# Output of a DFT surrogate for known or invented materials

crystal  symmetry  method  average linear thermal expansion coefficient at 300 K [ppm/K]
Cu3Ag2Te5Se5  Immm, #71  ML-r2SCAN meta-GGA  15.4
SiB  I41/amd, #141  ML-r2SCAN meta-GGA  4.3